# Output of a DFT surrogate for known or invented materials

Calculations on amorphous Al–La–Si–O (30.4 at.% Al, 6.3 at.% La, 2.8 at.% Si and 60.6 at.% O) with ML-r²SCAN (remark: a learned potential made the glass) yield an energy of formation per atom of -3.23 eV/atom.

Calculations on amorphous Sc48Si42Al10 oxide with ML-r²SCAN (remark: a learned potential made the glass) yield an energy of formation per atom of -3.28 eV/atom.

With ML-r²SCAN, we obtain for amorphous Si–Sc–O–N (32.8 at.% Si, 4.5 at.% Sc, 43.9 at.% O and 18.8 at.% N) (remark: a learned potential made the glass) an energy of formation per atom of -2.35 eV/atom.

Calculations on amorphous GeAs (atomic ratio Ge:As = 13:87) with ML-r2SCAN+D3 (remark: a learned potential made the glass) yield an energy of formation per atom of -0.01 eV/atom.

Calculations on amorphous Si22As11Se67 with ML-r2SCAN+D3 (remark: a learned potential made the glass) yield an energy of formation per atom of -0.27 eV/atom.

Calculations on amorphous La–Si–O (21 at.% La, 15.8 at.% Si and 63.2 at.% O) with ML-r²SCAN (remark: a learned potential made the glass) yield an energy of formation per atom of -3.43 eV/atom.

Calculations on amorphous GaAsSb (atomic ratio Ga:As:Sb = 15:76:9) with ML-r2SCAN+D3 (remark: a learned potential made the glass) yield an energy of formation per atom of -0.16 eV/atom.

With ML-r²SCAN, we obtain for amorphous La–Si–Ti–O–N (24.8 at.% La, 14.5 at.% Si, 2.1 at.% Ti, 35.2 at.% O and 23.4 at.% N) (remark: a learned potential made the glass) an energy of formation per atom of -2.59 eV/atom.

With ML-r²SCAN, we obtain for amorphous La–Y–Si–O (16.9 at.% La, 13.4 at.% Y, 8.1 at.% Si and 61.6 at.% O) (remark: a learned potential made the glass) an energy of formation per atom of -3.47 eV/atom.

With ML-r2SCAN+D3, we obtain for Te-Sb-Si glass (39 at.% Sb and 16 at.% Si, balance Te) (remark: a learned potential made the glass) an energy of formation per atom of 0.06 eV/atom.

With ML-r²SCAN, we obtain for amorphous Al–Y–Ti–Si–O (17.9 at.% Al, 10.7 at.% Y, 5.3 at.% Ti, 4.2 at.% Si and 61.9 at.% O) (remark: a learned potential made the glass) an energy of formation per atom of -3.31 eV/atom.

Calculations on amorphous Si–Al–Ta–O–N (22.7 at.% Si, 8.4 at.% Al, 5.5 at.% Ta, 46.2 at.% O and 17.1 at.% N) with ML-r²SCAN (remark: a learned potential made the glass) yield an energy of formation per atom of -2.36 eV/atom.